HgxZn1−xSe (x = 0.25)/Zn0.9375Mg0.0625S0.3125Se0.6875 heterostructure, pseudomorphic on GaAs(001) by ML-HSE06+SOC (remark: this method failed a lab check) => electron barrier from the first layer into the second 0.68 eV
bismuth-II, dilute limit of Ag doping by ML-r²SCAN+rVV10 => heat of solution from its element 0.72 eV
Cd2FeNbO6(111) slab (P21/c) by ML-r²SCAN => ionization energy 6.15 eV
SrRh2Se4 (Pnma) by ML-HSE => predicted band gap 1.00 eV
K2Ge2Te6PdPb2 (I-4m2) by ML-r²SCAN+rVV10 (remark: without LO-TO splitting) => top optical phonon 238 cm-1
Ti3Ni4Al(101) slab (P4/mmm) by ML-r²SCAN => surface energy 2.15 J/m2
Pm-3m Mg3NF3(100) on Pmn21 Ag3PSe4(010) by ML-r²SCAN+rVV10 with HSE06 band edges => valence offset (film less substrate) -1.22 eV
Ir3InSn (I4/mcm) by ML-r²SCAN => bulk modulus 205 GPa